Estimated by a model fitted to DFT

1. F-43m BeS(100) on I4/mmm OsAl2(001): ML-estimated r2SCAN+rVV10 work of separation W_sep 1.44 J/m^2
2. ThNi₂ (101̄1) grown on cobalt(II) fluoride (100): ML-estimated r2SCAN+rVV10 (remark: this method failed a lab check: work of separation) work of separation W_sep 1.89 J/m^2
3. Pbcn FeAl3Si2(100) on Fm-3m Al(100): ML-estimated r2SCAN+rVV10 work of separation W_sep 2.06 J/m^2
4. P63/mmc Ti3Al(10-10) on P6/mmm ThNi2(0001): ML-estimated r2SCAN+rVV10 work of separation W_sep 4.53 J/m^2
5. YLF (101)–cerium (001) interface: ML-estimated r2SCAN+rVV10 (remark: this method failed a lab check: a work of adhesion's change between two substrates) work of separation W_sep 0.85 J/m^2
6. calcium (110) grown on molybdenum mononitride (101̄0): ML-estimated r2SCAN+rVV10 work of separation W_sep 2.17 J/m^2
7. baddeleyite-type hafnium oxide (111)–zirconium (0001) interface: ML-estimated r2SCAN+rVV10 (remark: this method failed a lab check: a work of adhesion's change between two substrates) work of separation W_sep 2.12 J/m^2
8. Fm-3m NiSi2(110) on P-6m2 ZrTe(10-10): ML-estimated r2SCAN+rVV10 work of separation W_sep 0.51 J/m^2
9. Fm-3m YH2(111) on Pnnm CuSe2(101): ML-estimated r2SCAN+rVV10 work of separation W_sep 2.38 J/m^2
10. nickel arsenide (101̄1) grown on iron diphosphide (101): ML-estimated r2SCAN+rVV10 (remark: this method failed a lab check: work of separation) work of separation W_sep 2.57 J/m^2
11. strontium titanate (110) grown on Pb₂OClF (010): ML-estimated r2SCAN+rVV10 work of separation W_sep 0.67 J/m^2
12. titanium carbide (100) grown on InGaSb₂ (001) [zincblende (100)]: ML-estimated r2SCAN+rVV10 (remark: this method failed a lab check: work of separation) work of separation W_sep 1.14 J/m^2
13. Ta₃B₂ (100) grown on nickel fluoride (110): ML-estimated r2SCAN+rVV10 (remark: this method failed a lab check: work of separation) work of separation W_sep 1.41 J/m^2
14. niobium diboride (101̄1) grown on Ti₂AlN (101̄0): ML-estimated r2SCAN+rVV10 work of separation W_sep 1.93 J/m^2
15. dimolybdenum carbide (101) grown on Co₂MnSi (111): ML-estimated r2SCAN+rVV10 work of separation W_sep 4.81 J/m^2
16. thorium disulfide (001) grown on strontium fluoride (111): ML-estimated r2SCAN+rVV10 work of separation W_sep 0.89 J/m^2
17. tantalum nitride (101̄0) [P6̄2m] grown on MgAg (110): ML-estimated r2SCAN+rVV10 work of separation W_sep 2.73 J/m^2
18. titanium (101̄0) grown on magnesium metagermanate (110): ML-estimated r2SCAN+rVV10 (remark: this method failed a lab check: work of separation) work of separation W_sep 2.62 J/m^2
19. YRh₂ (111) grown on YbIn (110): ML-estimated r2SCAN+rVV10 work of separation W_sep 2.7 J/m^2
20. tungsten carbide (101̄1) grown on lanthanum fluoride selenide (101̄2): ML-estimated r2SCAN+rVV10 (remark: this method failed a lab check: work of separation) work of separation W_sep 2.09 J/m^2
21. diplatinum silicide (101) grown on iron platinum (101): ML-estimated r2SCAN+rVV10 work of separation W_sep 2.69 J/m^2
22. calcium titanate (001) grown on lanthanum gallate (001): ML-estimated r2SCAN+rVV10 work of separation W_sep 2.79 J/m^2
23. gold (111) grown on copper gallium oxide (011̄2): ML-estimated r2SCAN+rVV10 (remark: this method failed a lab check: work of separation) work of separation W_sep 1 J/m^2
24. lithium phosphate (110)–cerium (111) interface: ML-estimated r2SCAN+rVV10 (remark: this method failed a lab check: a work of adhesion's change between two substrates) work of separation W_sep 0.91 J/m^2